Estimated by a model fitted to DFT

Calculations on Fm-3m Ir(111) on P21212 Pd7Se4(010) with estimated r2SCAN+rVV10 yield an ideal work of separation (W_sep) of 2.82 J m⁻².